Estimated by a model fitted to DFT

monoclinic HfO2, complex formed by cobalt in an interstitial position and a strontium-on-hafnium substitution (Co(i)–Sr(Hf)) by ML-HSE06 hybrid DFT → complex binding energy for (Sr(Hf)–Co(i))^{-} from Sr(Hf)^{2-} + Co(i)^{+} (energy cost of separating the pair) 0.82 eV